Estimates for ideal, clean interfaces

Within surrogate r2SCAN+rVV10, orthorhombic ZrPtGe(001) deposited on tetragonal CuAu(001) is found to have a work of separation per unit area of 3.46 J m-2.
hexagonal TaB$_{2}$(10-12) deposited on rhombohedral Ni$_{3}$S$_{2}$(10-11) was studied in surrogate r2SCAN+rVV10, where its work of separation per unit area equals 2.75 J m-2.